Surrogate-model predictions

Within ML-estimated HSE06, a defect pair of a potassium interstitial and an oxygen vacancy in alpha-quartz silica [P3_221] is found to have a complex binding energy for V_{O}^{×} + K_{i}′ ⇌ (V_{O}-K_{i})′ (energy cost of separating the pair) of 0.87 eV.
Within estimated HSE06, a defect pair of tantalum on the hafnium site and arsenic on the hafnium site in o-hafnium oxide [Pca2_1] is found to have a complex binding energy for As_{Hf}′ + Ta_{Hf}^{•} ⇌ (As_{Hf}-Ta_{Hf})^{×} (energy cost of separating the pair) of 0.37 eV.